Values estimated by a neural network for real and hypothetical materials (not first-principles results).

| Compound | Method | Density ρ [g cm⁻³] |
|---|---|---|
| amorphous Al66Se34 oxynitride with 39% N | an ML model of a learned potential | 3.59 |
| amorphous Ga0.02Ge0.38Te0.08S0.52 | an ML model of a learned potential | 3.42 |
| amorphous Al40Y35Te18Ac7 oxide | an ML model of a learned potential | 4.51 |
| amorphous Ga0.5As0.17S0.33 | an ML model of a learned potential | 4.07 |
| amorphous Al0.45Ti0.3Si0.25O1.775 | an ML model of a learned potential | 3.03 |
| amorphous Si0.05Sb0.11Se0.84 | an ML model of a learned potential | 4.30 |
| amorphous As48Si7S45 | an ML model of a learned potential | 3.09 |
| amorphous As28Sb8Si11Se53 | an ML model of a learned potential | 4.05 |